Machine-learning estimates, not calculations

With ML-estimated r2SCAN+rVV10, we obtain for hexagonal Ti2AlN(0001) covered by hexagonal Zr3Al3C5(0001) a W_sep of 3.84 J/m².

Calculations on cubic VTc(110) covered by tetragonal Ta2Si(112) with ML-estimated r2SCAN+rVV10 yield a W_sep of 4.75 J/m².

Calculations on hexagonal Sr(0001) covered by orthorhombic Cu2GeTe3(101) with ML-estimated r2SCAN+rVV10 yield a W_sep of 1.61 J/m².

Calculations on Pm-3m TiIr3(110) on Fm-3m ThO2(110) with ML-estimated r2SCAN+rVV10 (remark: this method failed a lab check: work of separation) yield a W_sep of 2.29 J/m².

With ML-estimated r2SCAN+rVV10, we obtain for orthorhombic GeSe(100) covered by cubic Ir2P(110) (remark: this method failed a lab check: work of separation) a W_sep of 1.47 J/m².

With ML-estimated r2SCAN+rVV10, we obtain for Fm-3m VN(100) on P41212 TeO2(101) (remark: this method failed a lab check: work of separation) a W_sep of 0.8 J/m².

With ML-estimated r2SCAN+rVV10, we obtain for P63/mmc Ru(10-11) on R-3m B13C2(0001) a W_sep of 4.89 J/m².

With ML-estimated r2SCAN+rVV10, we obtain for trigonal BaMg2As2(10-11) covered by monoclinic NbAs2(20-1) (remark: this method failed a lab check: work of separation) a W_sep of 0.85 J/m².

With ML-estimated r2SCAN+rVV10, we obtain for hexagonal NbB2(0001) covered by cubic NbIr3(111) a W_sep of 5.86 J/m².

With ML-estimated r2SCAN+rVV10, we obtain for rhombohedral Sb2TeSe2(0001) covered by cubic LiTl(110) (remark: this method failed a lab check: work of separation) a W_sep of 0.57 J/m².

With ML-estimated r2SCAN+rVV10, we obtain for cubic NbO(100) covered by orthorhombic BaPd(010) a W_sep of 1.07 J/m².

Calculations on Al(111) on ZrC(001) (rock salt structure) with ML-estimated r2SCAN+rVV10 (remark: this method has passed no lab check, and failed one on pairs that react) yield a W_sep of 2.18 J/m².

Calculations on orthorhombic PdSi(011) covered by orthorhombic Cu3Sn(100) with ML-estimated r2SCAN+rVV10 yield a W_sep of 2.24 J/m².

With ML-estimated r2SCAN+rVV10, we obtain for cubic BaS(100) covered by orthorhombic YCuS2(100) a W_sep of 0.49 J/m².

With ML-estimated r2SCAN+rVV10, we obtain for trigonal Si3N4(10-10) covered by cubic CsPbCl3(110) a W_sep of 1.31 J/m².

With ML-estimated r2SCAN+rVV10, we obtain for orthorhombic W2C(111) covered by hexagonal WC(10-11) a W_sep of 5.17 J/m².